Estimated by a model fitted to DFT

ML-estimated HSE06 run on zinc-blende GaSb, S_int, q = +2 finished: kinetic barrier to long-range diffusion = 1.05 eV
ML-estimated HSE06 run on alpha-GaN, substitutional Ag on the Ga site and Cu on the Ga sublattice on neighbouring sites (remark: shallow levels aren't counted) finished: depth of the +1/0 level below the CBM = 3.13 eV
estimated r2SCAN run on InGaAs2 in P-4m2, interstitial Fe diffusion, ordered zinc-blende, charge 0 finished: migration energy = 0.33 eV
ML-predicted HSE06 run on wurtzite ZnO in P63mc, V_O vacancy beside Zr substituting for Zn finished: energy gain upon Zr_Zn(+2) + v_O(0) → Zr_Zn–v_O(+2) = -0.3 eV
ML-HSE06 run on hexagonal La2O3, S_O + V_O complex, q = -2 finished: migration barrier = 2.99 eV
surrogate r2SCAN run on ZnTe, Ag_Zn–V_Zn pair with charge -3, zinc-blende finished: energy barrier for diffusion (excluding formation) = 1.28 eV
estimated HSE06 run on rutile TiO2, nearest-neighbor pair of a cobalt atom at an interstitial site and interstitial chlorine finished: binding energy associated with Cl_i(0) + Co_i(+1) → Cl_i–Co_i(+1) = 0.2 eV
ML-HSE06 run on β-Ga2O3, Ge on Ga's site next to Na on Ga's site finished: pair binding energy (Ge_Ga(+1) + Na_Ga(0) → Ge_Ga–Na_Ga(+1)) = 0.31 eV
ML-HSE06 run on zinc-blende GaAs, substitutional Re on the Ga sublattice next to Zn substituting for Ga finished: energy released by the reaction Re_Ga(0) + Zn_Ga(-1) → Re_Ga–Zn_Ga(-1) = 0.07 eV
ML-predicted HSE06 run on β-Si3N4, 1NN complex of substitutional Se on the N site with substitutional Ca on the Si site finished: binding energy in the neutral charge state = 5.02 eV
ML-predicted HSE06 run on w-AlN, nearest-neighbour configuration of Si on the Al sublattice and interstitial Cl finished: binding energy (positive if they attract) (between neutral defects) = 3.15 eV
surrogate r2SCAN run on SiC in F-43m, vacancy-mediated W_Si (V_Si partner), q = +1, 3C finished: migration barrier = 4.69 eV
ML-HSE06 run on monoclinic HfO2 in P21/c, vacancy of Hf next to interstitial Fe finished: pair binding energy (v_Hf(-3) + Fe_i(+2) → v_Hf–Fe_i(-1)) = 5.21 eV
estimated r2SCAN run on HfSiO4, interstitial Ti atom, q = +1, zircon-type finished: hopping barrier for long-range diffusion = 0.72 eV
ML-estimated HSE06 run on Hf0.5Zr0.5O2 in hafnia's polar orthorhombic form, with Hf and Zr in alternate (001) planes, single Hf vacancy with W on the Hf sublattice as its nearest neighbour finished: defect-pair binding energy for W_Hf(-3) + v_Hf(-4) → W_Hf–v_Hf(-7) = -1.25 eV
ML-estimated HSE06 run on α-Al2O3 in R-3c, nearest-neighbour configuration of Be on the Al sublattice and one In atom in place of a host Al atom finished: pair binding energy (Be_Al(-1) + In_Al(0) → Be_Al–In_Al(-1)) = 0.18 eV